# Values estimated by a neural network for real and hypothetical materials (not first-principles results)

Calculations on an iridium(110) contact to 1L molybdenum diselenide with ML-r²SCAN+rVV10 yield an ideal work of separation (unrelaxed) of 1.62 J m⁻².

Calculations on a fluorine interstitial (F_i) in Ag6ZnF8 in R-3, No. 148 (in the growth that favours it most) with ML-r²SCAN with HSE06 band edges (remark: further charges may be stable) yield a defect formation enthalpy with the Fermi energy at midgap of 0.74 eV.

With ML-r²SCAN with HSE06 band edges, we obtain for V3Pd/germanium(100) (remark: this method failed a lab check) a Schottky barrier to the conduction band of 0.57 eV.

Calculations on amorphous La0.24Sb0.26Se0.5 with ML-r²SCAN (remark: a learned potential made the glass) yield a static dielectric constant of 28.9.

Calculations on Ba5Mg4Zn4(110) surface in I4/m, No. 87 with an ML model of the study of adsorption in HSE06+D4 (starting from r²SCAN's structures) yield a S adsorption energy (HSE06+D4) of -2.93 eV.

With ML-GGA-PBEsol, we obtain for CrAs4Pd2W3 in P2/m, No. 10 a bulk resistivity at room temperature of 68 μΩ·cm.

With ML-r²SCAN, we obtain for Y4Hf6Zr3Sc2N9 in Pnma an ωp of 2.17 eV.

With ML-r²SCAN+U, we obtain for Cs3WF6 in C2/m a me* of 0.50 m_0.

Calculations on amorphous Zr46P33Sc14Cu7 with ML-r²SCAN (remark: a learned potential made the glass) yield a ρ of 5.50 g/cm^3.

Calculations on MgCrNi2BiO7 in P-1, No. 2 with ML-r²SCAN+U yield a bulk modulus B of 145 GPa.

With ML-r²SCAN with HSE06 band edges, we obtain for Be4B on 6H-SiC(0001) (remark: this method failed a lab check) a Schottky barrier to the conduction band of 0.63 eV.

With ML-r²SCAN with HSE06 band edges, we obtain for a vacant sulfur site (VS) in Be3SeS2 in Immm, No. 71 (remark: further charges may be stable) a trap level Et − Ev (+/0) of 1.99 eV.

Calculations on ruthenium aluminide (110) on a W-ended tungsten carbide (0001) substrate with ML-r²SCAN+rVV10 (remark: this method failed a lab check) yield an ideal work of separation of 5.17 J m⁻².

With ML-r²SCAN on a learned potential's paths, we obtain for Va_F migration in Rb2Bi2(TeO3)3F2 in Cm, No. 8 (ion charge: -1, path: the easiest) a migration barrier of 0.54 eV.

With ML-r²SCAN+rVV10, we obtain for a stack of two YGe monolayers (remark: this method failed a lab check) a W_sep of 0.363 J m⁻².

Calculations on amorphous Si–C (34 at.% Si and 66 at.% C, ρ = 2.486 g/cm³) with ML-r²SCAN+rVV10 (remark: a learned potential made the glass) yield an E-modulus of 216 GPa.